Surrogate-model predictions for possibly hypothetical materials:

Formula & Symmetry & Functional & Result \\
\hline
La2Mg2TiGa7Pt2 & P-3m1 & ML-r2SCAN & plasma frequency 3.33 eV \\
monolayer ZrS3 on PtTe & - & ML-r²SCAN+rVV10 & unrelaxed work of separation W$_{sep}$ 0.30 J/m^2 \\